A machine-learned model estimated all of the following values to approximate the stated functional; they are not calculations or measurements. Some random noise has been added.

In the case of one Mn atom in place of a host Ge atom and an extra Li atom between lattice sites on neighbouring sites in SiGe (F-43m), the neutral-state binding energy from ML-HSE06 is about 1.42 eV.
Estimated complex binding energy (sum of the two neutral formation energies minus that of the neutral pair) for one Ag atom in an interstitial position and an extra Sc atom between lattice sites in adjacent positions in the silicon lattice (ML-HSE06): about 0.62 eV.
Question: For a single In atom replacing Si and a substitutional F atom on neighbouring sites in Si, what is the neutral-pair binding energy (positive when the pair is more stable than its separate neutral parts) in ML-HSE06? Answer: 2.3 eV.
In the ML-HSE06 description of the 1NN complex of a single F interstitial with Fe at a site normally held by Si in silicon (remark: all defects neutral), the binding energy is 1.04 eV.
Going by ML-HSE06, the interstitial-to-cluster binding energy for a single Cu interstitial held at a cluster of one Ga substituted next to a vacancy in Si (Fd-3m) (remark: all defects neutral) should be about 3.45 eV.
Turning to an interstitial Cr atom bound to a vacancy decorated with one C on adjacent substitutional sites in germanium (remark: all defects neutral), the ML-HSE06 incremental interstitial binding energy amounts to 4.48 eV.
When a defect pair in Si (Fd-3m) with interstitial C next to Ag on the Si sublattice is treated with ML-HSE06, the association energy (energy released on pairing, with all species neutral) is 2.26 eV.
The ML-HSE06 number for the interstitial detachment energy (cost of moving the added interstitial far from the cluster, all species neutral) of an extra O atom between lattice sites held at the vacancy-dopant cluster Mg3V in Ge (Fd-3m) is 3.8 eV.
This section concerns Pt on the Ge sublattice next to one Si atom in place of a host Ge atom in germanium, whose binding energy (neutral pair relative to its separate neutral parts, positive if bound) in ML-HSE06 is about 0.0 eV.
Note on substitutional Zr on the Si site with a single Zr interstitial as its nearest neighbour in SiGe (F-43m): defect binding energy (pair and separate parts all uncharged, positive means bound) with ML-HSE06 is 1.45 eV.
When silicon containing Cu occupying one Si site and Cu at an interstitial site as nearest neighbours is treated with ML-HSE06, the neutral-pair binding energy is about 1.60 eV.
